Approximate values from a learned model for materials that may not exist (not simulated directly):

amorphous As8Ge8Si10Se52Te22 by an ML model of a learned potential -> density 4.17 g/cm³
glassy Ta0.39Y0.32Si0.29O1.829N0.138 by an ML model of a learned potential -> density 5.55 g/cm³
glassy 63Al2O3–31.9SiO2–5Y2O3 (mol%) by an ML model of a learned potential -> density 2.95 g/cm³
glassy Ge15As29Se56 by an ML model of a learned potential -> density 4.13 g/cm³
glassy Si0.45Y0.29Al0.21Ti0.05O0.875N0.583 by an ML model of a learned potential -> density 3.68 g/cm³
glassy Ga42Sb21Ge37 by an ML model of a learned potential -> density 5.08 g/cm³
glassy 75SiO2–16.2Ta2O5–8.8Y2O3 (mol%) by an ML model of a learned potential -> density 3.94 g/cm³
amorphous O60S32Ti8 oxide by an ML model of a learned potential -> density 3.29 g/cm³
amorphous Ta39Si33Al28 oxynitride with 15% N by an ML model of a learned potential -> density 4.70 g/cm³
glassy 95.8SiO2–4.2Y2O3 (mol%) by an ML model of a learned potential -> density 2.38 g/cm³
amorphous La55Si35Y10 oxide by an ML model of a learned potential -> density 5.05 g/cm³
glassy 39.6SiO2–39.6MgO–7Ta2O5–13.9TiO2 (mol%) by an ML model of a learned potential -> density 3.62 g/cm³
amorphous Si60Ga15Se25 by an ML model of a learned potential -> density 3.85 g/cm³
amorphous Si89Ti11 oxide by an ML model of a learned potential -> density 2.23 g/cm³
glassy Sb38Ge28Se34 by an ML model of a learned potential -> density 5.29 g/cm³
glassy Si0.69Sr0.25Y0.06O1.498N0.148 by an ML model of a learned potential -> density 3.12 g/cm³
glassy 90.1SiO2–7.1Sc2O3–2.7Ta2O5 (mol%) by an ML model of a learned potential -> density 2.56 g/cm³
glassy 68SrO–32SiO2 (mol%) by an ML model of a learned potential -> density 3.97 g/cm³
glassy Ge14Si18Ga56Te12 by an ML model of a learned potential -> density 4.73 g/cm³
glassy 88.9SiO2–11.1Al2O3 (mol%) by an ML model of a learned potential -> density 2.25 g/cm³
melt-quenched amorphous As14Ge22Si2Pr62 by an ML model of a learned potential -> density 5.36 g/cm³
glassy Si0.71La0.19Al0.1O1.215N0.427 by an ML model of a learned potential -> density 3.44 g/cm³
glassy 32.9Ta2O5–63SiO2–4.1Y2O3 (mol%) by an ML model of a learned potential -> density 4.70 g/cm³
amorphous Sb11Ge13Se57S19 by an ML model of a learned potential -> density 4.01 g/cm³
amorphous Si55Ta26Sr19 oxide by an ML model of a learned potential -> density 4.14 g/cm³
glassy Si0.83Y0.17O1.166N0.5 by an ML model of a learned potential -> density 3.03 g/cm³
glassy Si0.85Mg0.15O1.19N0.44 by an ML model of a learned potential -> density 2.56 g/cm³
amorphous Se50Al42Sr8 oxide by an ML model of a learned potential -> density 3.37 g/cm³
glassy Ge29Sb16Se44Te11 by an ML model of a learned potential -> density 4.94 g/cm³
amorphous Ti58Al24As18 oxide by an ML model of a learned potential -> density 3.91 g/cm³
glassy 32.6Ta2O5–51.9SiO2–15.6Y2O3 (mol%) by an ML model of a learned potential -> density 5.21 g/cm³
glassy Ge38As24Sb4S24Te10 by an ML model of a learned potential -> density 4.44 g/cm³